Rough figures, taken from calculations and perturbed at random.

The approximate r2SCAN+rVV10 with HSE06 band edges prediction for the valence offset (film less substrate) of orthorhombic SrCaSi(100)/cubic GaN(110) is 2.37 eV.
Our approximate r2SCAN+rVV10 with HSE06 band edges estimate of the valence offset (film less substrate) for R-3m LiCoO2(10-14) on F-43m HfPdSn(100) is about -1.97 eV.
This section concerns F-43m AlP(100) on F-43m CdS(110), whose valence offset (film less substrate) in approximate r2SCAN+rVV10 with HSE06 band edges is about 0.49 eV.
The table lists the approximate r2SCAN+rVV10 with HSE06 band edges valence offset (film less substrate) for tetragonal InGaSb2(100) [zincblende (110)]/orthorhombic Zn2SnO4(100) [spinel (110)] as about 2.3 eV.
With exchange and correlation described by approximate r2SCAN+rVV10 with HSE06 band edges, the valence offset (film less substrate) for tetragonal GeO2(101)/orthorhombic RuAs2(010) is about -2.8 eV.
The approximate r2SCAN+rVV10 with HSE06 band edges number for the valence offset (film less substrate) of monoclinic PbTi3O7(100)/tetragonal CuGaSe2(110) is about -0.9 eV.
Based on approximate r2SCAN+rVV10 with HSE06 band edges, the valence offset (film less substrate) for tetragonal PbTiO3(100)/monoclinic ZnAs2(100) is estimated at -2.37 eV.
Approximate r2SCAN+rVV10 with HSE06 band edges puts the valence offset (film less substrate) for Pnma GeS(100) on P21/c La2SiO5(010) at 2.21 eV.
For tetragonal PtS(101)/cubic AlAs(100), the valence offset (film less substrate) expected from approximate r2SCAN+rVV10 with HSE06 band edges is 0.39 eV.
The value we adopt for the approximate r2SCAN+rVV10 with HSE06 band edges valence offset (film less substrate) of trigonal B2O3(01-11)/cubic CdSe(110) is -3.89 eV.
The approximate r2SCAN+rVV10 with HSE06 band edges functional places the valence offset (film less substrate) for Fm-3m GeTe(110) on Pnma CaZrO3(001) at about 4.53 eV.
As for F-43m BP(111)B on P-3m1 SnS2(0001), the valence offset (film less substrate) with approximate r2SCAN+rVV10 with HSE06 band edges comes out at 1.58 eV.
The valence offset (film less substrate) for rhombohedral BaNiF6(11-20)/orthorhombic CsCuO(110), according to approximate r2SCAN+rVV10 with HSE06 band edges, is about -3.57 eV.
At the approximate r2SCAN+rVV10 with HSE06 band edges level, the valence offset (film less substrate) for cubic SiC2N4(111)/cubic Mg2Sn(111) is about -3.4 eV.
Evaluating the valence offset (film less substrate) for tetragonal Sr3Ti2O7(001)/chalcopyrite CuAlTe2(001) with approximate r2SCAN+rVV10 with HSE06 band edges gives about -0.2 eV.
Going by approximate r2SCAN+rVV10 with HSE06 band edges, the valence offset (film less substrate) for tetragonal BaTiO3(210)/monoclinic As2Se3(010) should be -1.7 eV.
The valence offset (film less substrate) obtained with approximate r2SCAN+rVV10 with HSE06 band edges for F-43m BAs(110) on Pnma LaLuO3(100) is about 3.5 eV.
